Estimates, from a fitted model

Columns: ML-estimated band gap energy [electronvolts]; ML-estimated enthalpy of formation from the elements [eV atom⁻¹]; ML-estimated low-frequency dielectric constant; ML-estimated atomic volume [Å³]
Li0.8Cu1.2ZnSnS4, 1.77, -0.78, 9.5, 20.4
Sb24VO41, 2.79, -1.52, 18.3, 16.17
BaPd0.95Ni0.05Cl4O12 (P1, no. 1), 2.71, -0.55, 5.1, 16.02
Fe0.64Zn0.36Sb2O4, 2.02, -1.49, 12.8, 15.06
Sc0.99Eu0.01PO4, 7.06, -3.29, 10.2, 10.64
Ba0.95Sn0.05Ag2GeS4, 2.02, -0.89, 11.5, 23.5
CsAl0.02In0.98S2O6, 4.80, -1.71, 7.5, 16.95
Mg0.6Ni0.4O, 3.91, -2.36, 9.9, 9.25